These calculated values have been blurred a little, so none is exact.

The approximate r²SCAN+rVV10 with HSE06 band edges number for the valence-band offset (film minus the substrate) of a Ge2Sb2Te5(0001)/PbSe(111) stack is about -0.4 eV.
The valence-band offset (film minus the substrate) that approximate r²SCAN+rVV10 with HSE06 band edges assigns to a Cu2GeS3(010)/GdGaO3(100) stack (remark: 4f levels left out) is 3.6 eV.
Within the approximate r²SCAN+rVV10 with HSE06 band edges approximation, the valence-band offset (film minus the substrate) for an ilmenite-type CaSnO3(0001)/Sr3Ti2O7(001) stack takes the value about -1.5 eV.
The approximate r²SCAN+rVV10 with HSE06 band edges data give the valence-band offset (film minus the substrate) for a SiC(110) (F-43m)/Ta2O5(100) stack as 2.31 eV.
